Output of a DFT surrogate for real and hypothetical materials (not simulated directly).

[ML-r2SCAN] Sc2MgB6 (space group P6/mmm): plasma frequency = 4.6 eV
[ML-PBEsol] LaBaGe₂ (space group Pmmn, no. 59): estimated E_gap = 0.0 eV